Machine-learning estimates, not calculations

formula	space group	system	theory	remark	result
β-gallium oxide	C2/m, no. 12	Zn–In defect pair (Zn_Ga–In_Ga)	ML-HSE06	-	binding energy (positive if they attract) (between neutral defects) 0.03 eV
3C-SiC	F-43m	Co on Si's site next to O on Si's site	ML-estimated HSE06	shallow levels aren't counted	transition level below conduction band (+2/+1) 1.97 eV
wurtzite beryllium oxide	P6_3mc, no. 186	vacancy–W defect pair (V_Be–W_Be)	estimated HSE06	-	binding energy (positive if they attract) (between neutral defects) 9.57 eV
wurtzite AlN	P63mc	Ni on Al's site next to Sr on Al's site	surrogate HSE06	shallow levels aren't counted	transition level below conduction band (-2/-3) 0.18 eV
h-BN	P63/mmc	N on B's site next to a vacancy of N	estimated HSE06	-	binding energy (positive if they attract) (N_B(+1) + v_N(+1) → N_B–v_N(+2)) 0.36 eV
SnO2	P42/mnm	Hf migration by the interstitial mechanism, rutile, charge +2	surrogate r²SCAN	-	migration barrier 1.79 eV
zinc-blende SiGe	-	N–F defect pair (N_i–F_i), an ordered alloy	ML-estimated HSE06	-	binding energy (positive if they attract) (between neutral defects) 1.58 eV
gallium nitride	-	Cu–Zn defect pair (Cu_i–Zn_Ga)	ML-predicted HSE06	-	binding energy (positive if they attract) (between neutral defects) 3.79 eV
monoclinic hafnium oxide	-	H–P defect pair (H_i–P_Hf)	surrogate HSE06	shallow levels aren't counted	transition level above valence band (0/-2) 4.5 eV
zinc oxide	-	Cr–Ga defect pair (Cr_i–Ga_Zn)	surrogate HSE06	-	binding energy (positive if they attract) (between neutral defects) 0.05 eV
monoclinic zirconia	-	pair made of vanadium in an interstitial position and As at the Zr position	ML-estimated HSE06	-	binding energy (positive if they attract) (As_Zr(+1) + vanadium_i(+1) → As_Zr–vanadium_i(+2)) 1.11 eV
Y3Al5O12	Ia-3d	Sb migration by the interstitial mechanism, garnet, charge +3	surrogate HSE06	-	migration barrier 1.32 eV
monoclinic alumina	C2/m, no. 12	interstitial Sr diffusion, θ-phase, +2 charge state	estimated r²SCAN	-	migration barrier 1.07 eV
YF3	Pnma	Ge migration by the interstitial mechanism, orthorhombic, charge 0	surrogate r²SCAN	-	migration barrier 0.75 eV
tetragonal tin monoxide	P4/nmm, no. 129	interstitial Be diffusion, tetragonal, +2 charge state	ML-predicted HSE06	-	migration barrier 0.76 eV
HfSiO4	I41/amd	Y on Si's site next to a vacancy of Hf	ML-estimated HSE06	shallow levels aren't counted	transition level above valence band (-1/-2) 2.12 eV